compound  symmetry  case  method  remark  result
Cr6B5  Ibam  vacancy-mediated Cr self-diffusion, path: the easiest  ML-r²SCAN on a learned potential's paths  -  migration barrier 3.1 eV
TlKO2  R-3m  Pb_Tl center  ML-r²SCAN with HSE06 band edges  further charges may be stable  (-/0) acceptor level above the valence band 2.1 eV